Surrogate-model predictions

ML-predicted r²SCAN+rVV10 run on P4/mmm MnIr(112) on I4/mmm Ba4Sb2O(101) (remark: this method failed a lab check: work of separation) finished: work of separation = 1.7 J/m^2
ML-predicted r²SCAN+rVV10 run on cubic Cu (100)/orthorhombic MgNb2O6 (110) (remark: this method failed a lab check: work of separation) finished: work of separation = 1.1 J/m^2